At the ML-r2SCAN+rVV10 level, a (100) slab of ZnSc₂Te₄ spinel shows a surface energy of 0.57 J/m².